# Predictions of a model fitted to DFT

According to ML-r2SCAN, amorphous Mo39Pd27Si17Ta17 oxide (remark: a learned potential made the glass) has a static relative permittivity ε<sub>r</sub> of 12.
According to ML-r2SCAN, melt-quenched amorphous Al<sub>2</sub>O<sub>3</sub>-Na<sub>2</sub>O-P<sub>2</sub>O<sub>5</sub>-SiO<sub>2</sub> (30.9 mol% Na<sub>2</sub>O, 19.1 mol% P<sub>2</sub>O<sub>5</sub> and 18.2 mol% SiO<sub>2</sub>, balance Al<sub>2</sub>O<sub>3</sub>) (remark: a learned potential made the glass) has a static relative permittivity ε<sub>r</sub> of 6.1.
At the ML-r2SCAN level, melt-quenched amorphous Si<sub>0.76</sub>N<sub>0.24</sub> (2.377 g/cm3) (remark: a learned potential made the glass) shows a static relative permittivity ε<sub>r</sub> of 15.
According to ML-r2SCAN, melt-quenched amorphous HfO<sub>2</sub>-TiO<sub>2</sub>-Al<sub>2</sub>O<sub>3</sub> (35.6 mol% TiO<sub>2</sub> and 11.1 mol% Al<sub>2</sub>O<sub>3</sub>, balance HfO<sub>2</sub>) (remark: a learned potential made the glass) has a static relative permittivity ε<sub>r</sub> of 19.